Estimates, from a fitted model

For each compound: ML-estimated energy gap [eV]; ML-estimated temperature of fusion [kelvin]; ML-estimated compression modulus [GPa]; ML-estimated volume per atom [Å³/atom]
rubidium vanadium copper selenide Rb5V6CuSe27, 0.97 861 17.5 27.6
BClHg2N2, 2.56 815 51 17.94
NiO6P2, 5.00 1331 81 11.40
CaCl0.16F1.84, 9.64 1495 79 13.97
Ga0.32Sb1.68Se0.3, 0.58 799 35.6 29.6
cubic PbS0.95Se0.05 (Fm-3m), 0.41 1345 53 26.3
Cs0.2K0.8Ce2CuSe4, 1.52 1499 39.9 27.7
CrAsO4, 3.19 1600 93 11.32
zinc cadmium antimonide Zn2CdSb2, 0.22 836 49.5 24.5
samarium scandium indium oxide SmScIn2O6, 3.86 2187 166 13.11
tetragonal B9O5Sb5 (P4/n), 1.63 1098 51 15.43
zinc gallium oxide Zn0.86Ga0.14O, 3.37 2007 141 12.02
ytterbium magnesium phosphide YbMg2P2, 1.27 1815 63 21.3
monoclinic NaH5C6SI2O4 (P21/c), 3.09 531 11.7 14.98
CsLaTe3Se8, 1.31 885 21.4 31.5
lithium sodium scandium chloride Li2NaScCl6, 5.39 788 22.4 22.2
terbium oxide Tb3O8, 3.28 1693 142 12.20
As2Mo3O24P6Pb, 2.48 1122 56 13.14
lanthanum sodium tin selenide La3NaSnSe7, 1.98 1432 47.6 26.6
Hf2La2O5Te2, 1.83 2169 74 19.28
In0.8Ga0.2As0.21P0.79, 1.44 1267 69 24.8
O4Se3Y4, 1.86 1864 91 18.01
cesium yttrium silver chloride Cs5Y2Ag3Cl14, 4.99 929 25.6 30.5
Cl4Sn, 4.64 290 8.1 31.7
Cs2SnBr4.62Cl1.38, 3.30 792 10.4 34.8
Li1.97Mg0.03GeO3, 5.92 1469 70 10.73
copper gallium cobalt oxide CuGa0.57Co0.43O2, 2.32 1596 166 11.04
CIn5Te8, 0.93 878 23.9 33.1
I-42m Tl2HgSn0.9Zr0.1Te4, 0.49 833 22.4 31.8
Cu1.2Ag0.75ZnGe0.37Si0.64Se4, 1.79 1135 65 22.3
K9.5Rb0.5Zn4Ge4S17, 3.30 1089 24.7 25.8
Si2SC, 2.19 1337 48.8 15.54